Estimated by a model fitted to DFT

Ti5Si3(0001) grown on LiPd(0001) was studied in surrogate r2SCAN+rVV10, where its work of separation per unit area equals 3.83 J/m^2. Within surrogate r2SCAN+rVV10, ZrMo2(100) grown on NaAlF4(010) (remark: this method failed a lab check: work of separation) is found to have a work of separation per unit area of 0.61 J/m^2. Within surrogate r2SCAN+rVV10, the anti-anatase-type Mo2N(100)/Mg(0001) interface (remark: this method has passed no lab check, and failed one on pairs that react) is found to have an interface separation energy of 2.33 J/m^2. Within surrogate r2SCAN+rVV10, Y6WO12(10-11) grown on AlPO4(0001) is found to have a work of separation per unit area of 2.49 J/m^2. Within surrogate r2SCAN+rVV10, PtIn2(110) grown on Zn3P2(100) (remark: this method failed a lab check: work of separation) is found to have a work of separation per unit area of 1.41 J/m^2. Within surrogate r2SCAN+rVV10, P42/mnm TaO2(100) on Fm-3m NaF(100) (remark: this method failed a lab check: work of separation) is found to have a work of separation per unit area of 0.44 J/m^2. P4/mmm TiAl(001) on F-43m HoNiSb(110) was studied in surrogate r2SCAN+rVV10 (remark: this method failed a lab check: work of separation), where its work of separation per unit area equals 3.08 J/m^2. Within surrogate r2SCAN+rVV10, P63mc CdS(10-10) on Immm K2PtS2(011) is found to have a work of separation per unit area of 0.46 J/m^2. the α-MoB-type MoB(110)/La(111) interface was studied in surrogate r2SCAN+rVV10 (remark: this method has passed no lab check, and failed one on pairs that react), where its interface separation energy equals 3.06 J/m^2. InAs(110) grown on Ag3PO4(110) was studied in surrogate r2SCAN+rVV10, where its work of separation per unit area equals 0.97 J/m^2. Within surrogate r2SCAN+rVV10, InN(10-10) grown on RbTmS2(0001) is found to have a work of separation per unit area of 0.38 J/m^2. Within surrogate r2SCAN+rVV10, LiPd(10-10) grown on Ba3TiS5(001) (remark: this method failed a lab check: work of separation) is found to have a work of separation per unit area of 1.02 J/m^2. Within surrogate r2SCAN+rVV10, Im-3m Fe(110) on Fd-3m Ti2C(100) is found to have a work of separation per unit area of 3.88 J/m^2. Within surrogate r2SCAN+rVV10, Sc(0001) on MoSi-ended Mo3Si(001) (A15 structure) (remark: this method has passed no lab check, and failed one on pairs that react) is found to have an interface separation energy of 3.59 J/m^2. Within surrogate r2SCAN+rVV10, In(110) grown on HfIr3(100) is found to have a work of separation per unit area of 3.6 J/m^2. Within surrogate r2SCAN+rVV10, AuSn(10-10) grown on NdGa2(10-11) is found to have a work of separation per unit area of 1.81 J/m^2. Ni3Sn4(20-1) grown on K3OI(100) was studied in surrogate r2SCAN+rVV10 (remark: this method failed a lab check: work of separation), where its work of separation per unit area equals 1.33 J/m^2. Mo2GaC(10-12) grown on YSi(111) was studied in surrogate r2SCAN+rVV10, where its work of separation per unit area equals 2.47 J/m^2. NaN3(01-12) grown on MoSe2(0001) was studied in surrogate r2SCAN+rVV10, where its work of separation per unit area equals 0.24 J/m^2. Within surrogate r2SCAN+rVV10, Mo3Ga(110) grown on Co2B(211) is found to have a work of separation per unit area of 4.64 J/m^2. Within surrogate r2SCAN+rVV10, Nb3B2(110) grown on SrHg(110) is found to have a work of separation per unit area of 2.25 J/m^2. Within surrogate r2SCAN+rVV10, Im-3m Ta(110) on R3c BiAlO3(11-20) (remark: this method failed a lab check: work of separation) is found to have a work of separation per unit area of 3.63 J/m^2. Within surrogate r2SCAN+rVV10, Mg(10-10) grown on CaCrO4(110) (remark: this method failed a lab check: work of separation) is found to have a work of separation per unit area of 1.9 J/m^2. I4/mcm Cr5B3(001) on Fm-3m Cu(100) was studied in surrogate r2SCAN+rVV10, where its work of separation per unit area equals 4.11 J/m^2. Within surrogate r2SCAN+rVV10, Hf2Si(211) grown on Ta(110) is found to have a work of separation per unit area of 4.62 J/m^2. Within surrogate r2SCAN+rVV10, BaNbO3(100) grown on CdTe(100) (remark: this method failed a lab check: work of separation) is found to have a work of separation per unit area of 0.97 J/m^2. Within surrogate r2SCAN+rVV10, MgSe2(100) grown on KCl(100) is found to have a work of separation per unit area of 0.3 J/m^2. Fm-3m Li3Sb(111) on Fddd RuAl2(001) was studied in surrogate r2SCAN+rVV10, where its work of separation per unit area equals 1.15 J/m^2. the Mo-terminated A15-type Mo3Si(001)/Pt(111) interface was studied in surrogate r2SCAN+rVV10 (remark: this method has passed no lab check, and failed one on pairs that react), where its interface separation energy equals 4.55 J/m^2. Within surrogate r2SCAN+rVV10, the andalusite-type Al2SiO5(001)/Ce(111) interface (remark: this method failed a lab check: a work of adhesion's change between two substrates) is found to have an interface separation energy of 1.99 J/m^2. ScSb(100) grown on Cu(110) was studied in surrogate r2SCAN+rVV10, where its work of separation per unit area equals 1.84 J/m^2. Within surrogate r2SCAN+rVV10, NiSb2(101) grown on CsCuO(010) (remark: this method failed a lab check: work of separation) is found to have a work of separation per unit area of 0.49 J/m^2.